Surrogate-model predictions

According to ML-estimated HSE06 hybrid DFT, the Al–Sb complex (Al_C–Sb_Si) in 4H-silicon carbide has a complex binding energy (energy released on pairing) for (Al_C-Sb_Si)⁺¹ from Al_C⁰ + Sb_Si⁺¹ of 0.4 eV.